Estimates for ideal, clean interfaces

Formula & Method & Remark & Work of separation [J/m²] \\
\hline
Pm-3m TmMg(100) on Cmcm InPO4(011) & ML-predicted r2SCAN+rVV10 & this method failed a lab check: work of separation & 3.75 \\
film of P6$_{3}$/mmc hafnium(10$\bar{1}$1) on Pbam calcium orthostannate (010) & ML-predicted r2SCAN+rVV10 & this method failed a lab check: work of separation & 5.21 \\
film of P$\bar{3}$m1 tin diselenide (0001) on Fd$\bar{3}$m silicon(100) & ML-predicted r2SCAN+rVV10 & - & 1.68 \\
film of I4/mmm zirconium dihydride (101) on Pbcn divanadium carbide (110) & ML-predicted r2SCAN+rVV10 & - & 3 \\
film of Pbam Bi$_{2}$Al$_{4}$O$_{9}$(010) on Fd$\bar{3}$m zinc aluminate (110) & ML-predicted r2SCAN+rVV10 & - & 1.07 \\
Mo(110) on PtCoO2(01−12) (delafossite structure) & ML-predicted r2SCAN+rVV10 & this method has passed no lab check, and failed one on pairs that react & 3.93 \\
film of I4$_{1}$/amd dimolybdenum nitride (001) on P6$_{3}$/mmc lutetium(10$\bar{1}$0) & ML-predicted r2SCAN+rVV10 & - & 3.58 \\
film of Fm$\bar{3}$m scandium antimonide (100) on P6/mmm NbAu$_{2}$(10$\bar{1}$1) & ML-predicted r2SCAN+rVV10 & - & 2.06 \\
film of I4/mmm Ba$_{3}$In$_{2}$O$_{6}$(001) on I4mm PZT 50/50 (110) [perovskite (100)] & ML-predicted r2SCAN+rVV10 & - & 2.69 \\
film of P6$_{3}$/mmc AlTi$_{4}$N$_{3}$(0001) on Pmc2$_{1}$ ScAlN$_{2}$(100) [wurtzite (11-20)] & ML-predicted r2SCAN+rVV10 & this method failed a lab check: work of separation & 4.04 \\
Cmcm FeAl6(111) on Im-3m Li(100) & ML-predicted r2SCAN+rVV10 & - & 1.72 \\
P4/nmm Ta2Se(001) on Fm-3m LuS(100) & ML-predicted r2SCAN+rVV10 & - & 0.8 \\